Surrogate-model predictions

1. zinc-blende GaSb, migration of the Zr_{Ga}–V_{Ga} pair, 2+ charge state: surrogate r2SCAN meta-GGA migration barrier 1.81 eV
2. baddeleyite (ZrO2), (In_{Zr} + Si_{O}) complex: ML-predicted HSE06 hybrid DFT binding energy for E_F at the CBM (> 0 is attractive) 0.17 eV
3. 4H-SiC, (Sn_{C} + V_{Si}) complex: surrogate HSE06 hybrid DFT binding energy for Sn_{C}^× + V_{Si}′ ⇌ (Sn_{C}–V_{Si})′ (> 0 is attractive) 4.16 eV
4. monoclinic HfO2 (P21/c), (Mo_{Hf} + S_{O}) complex: ML-estimated HSE06 hybrid DFT binding energy for E_F at the CBM (> 0 is attractive) 1.21 eV
5. InGaZnO4 (P2/m), (Li_{In} + Re_{In}) complex, an ordered alloy: ML-estimated HSE06 hybrid DFT binding energy for Li_{In}′′ + Re_{In}^•• ⇌ (Li_{In}–Re_{In})^× (> 0 is attractive) 1.61 eV
6. B4 ZnO, (Fe_{Zn} + Ta_{Zn}) complex: ML-estimated HSE06 hybrid DFT (remark: shallow levels aren't counted) (2+/3+) thermodynamic transition level above the valence band edge 1.51 eV
7. MgO (Fm-3m), N on O's site next to P on Mg's site: ML-predicted HSE06 hybrid DFT binding energy for neutral pair from neutral constituents (> 0 is attractive) 4.92 eV
8. rhombohedral perovskite LaAlO3, (Ba_{La} + Ga_{La}) complex: ML-estimated HSE06 hybrid DFT (remark: shallow levels aren't counted) (3-/-) thermodynamic transition level above the valence band edge 4.73 eV
9. zinc-blende SiGe, (Hf_{Si} + Li_{i}) complex, an ordered alloy: estimated HSE06 hybrid DFT binding energy for Hf_{Si}^× + Li_{i}^• ⇌ (Hf_{Si}–Li_{i})^• (> 0 is attractive) 0.19 eV
10. bixbyite In2O3 (Ia-3), (Be_{In} + Ca_{In}) complex: ML-estimated HSE06 hybrid DFT binding energy for neutral pair from neutral constituents (> 0 is attractive) 1.34 eV
11. 2H-AlN, (La_{Al} + Zr_{Al}) complex: ML-predicted HSE06 hybrid DFT (remark: shallow levels aren't counted) (-/0) thermodynamic transition level above the valence band edge 5.02 eV
12. wurtzite GaN (P63mc), (P_{Ga} + F_{i}) complex: estimated HSE06 hybrid DFT binding energy for E_F at the VBM (> 0 is attractive) -0.35 eV
13. 2H-MoS2, (Hf_{Mo} + Ni_{i}) complex: ML-HSE06 hybrid DFT binding energy for E_F at the VBM (> 0 is attractive) 0.7 eV
14. zinc-blende ZnSe (F-43m), (N_{Se} + O_{i}) complex: surrogate HSE06 hybrid DFT binding energy for N_{Se}′ + O_{i}^× ⇌ (N_{Se}–O_{i})′ (> 0 is attractive) 0.53 eV
15. alpha-quartz GeO2, (Mg_{Ge} + N_{i}) complex: estimated HSE06 hybrid DFT binding energy for Mg_{Ge}^× + N_{i}^• ⇌ (Mg_{Ge}–N_{i})^• (> 0 is attractive) 2.54 eV
16. beta-Si3N4 (P63/m), Al on Si's site next to Al on Si's site: surrogate HSE06 hybrid DFT binding energy for neutral pair from neutral constituents (> 0 is attractive) 0.31 eV